crystal, space group, theory, remark, estimated band gap [eV]
CsSbIF3, No. 12, ML-HSE, -, 4.02
AgAuGeSe3, No. 14, ML-HSE, -, 1.76
Cu4YPu3S8, No. 166, ML-HSE, -, 1.73
LiRb2NbSe4, No. 1, ML-HSE06 with spin-orbit coupling, -, 2.47
LaAl(PO4)2, No. 147, ML-HSE, -, 7.03
La2TiF8, R3c, ML-HSE, -, 2.78
Ni3GaOF7, No. 44, ML-HSE, -, 4.51
LaTbGe2Cl2O6, No. 71, ML-HSE, 4f levels left out, 4.93
Y2Ni2Ge2N, No. 12, ML-HSE, -, 0.00
LiEuZrO4, No. 57, ML-HSE, -, 3.38
K2MnGe3O8, Cc, ML-HSE, -, 3.13
LiLa3ZnGe6N12, No. 8, ML-HSE, -, 3.49
dicalcium hexaborate, No. 100, ML-HSE, -, 7.56
Be2Cr3VO8, No. 166, ML-HSE, -, 2.85
SiGe2Ir3Ru6W2, Pmmm, ML-HSE, -, 0.00
SnSb3S3Br5, No. 1, ML-HSE, -, 2.35
K5Li(C2O4)3, No. 2, ML-HSE, -, 5.30
Na2CaMnCl6, R-3, ML-HSE, -, 5.65
Ba2V3O8(OH), No. 11, ML-HSE, -, 3.28
H2CaTi3O8, No. 15, ML-HSE, -, 4.62
Rb3BeCl5, No. 140, ML-HSE, -, 6.58
Y4LuBiV6O24, No. 22, ML-HSE, -, 4.20
Ag4SnSb2S, No. 111, ML-HSE06+D3, -, 0.00
AgZnInSe3, No. 9, ML-DD-r2SCANH with spin-orbit coupling, -, 1.31